formula	space group	system	method	remark	E$_{form}$ (mid-gap Fermi level, growth conditions favoring the defect) [eV]
cubic Ga$_7$AlSb$_8$	F-43m	H$_{\mathrm{i}}$ defect	an ML model of the study of a defect (r²SCAN+rVV10, against HSE06's band edges)	further charges may be stable	1.93